Learned estimates of DFT results (not simulated directly)

Task: estimate the ML-r2SCAN+rVV10 result for BiI₇ [Pnma, no. 62] (remark: without LO-TO splitting).
Answer: top zone-centre optical mode 161 1/cm

Q: What does ML-r²SCAN give for FeGe₂NbO₈ [I-4m2, no. 119] (remark: without LO-TO splitting)?
A: The top zone-centre optical mode is 912 1/cm.

Task: estimate the ML-r2SCAN+rVV10 result for H₅IO₆ [P2₁/c, no. 14] (remark: without LO-TO splitting).
Answer: top zone-centre optical mode 3578 1/cm

Q: What does ML-r²SCAN give for Y₃AsS₂ [Cm, no. 8] (remark: without LO-TO splitting)?
A: The top zone-centre optical mode is 270 1/cm.